Predictions of a model fitted to DFT (not simulated directly):

[ML-r2SCAN] Fe2HfGe (Fm-3m): effective mass (holes) = 0.44 mₑ
[ML-r2SCAN+rVV10] C10H22N4Se8 (P21/c): effective mass (holes) = 3.5 mₑ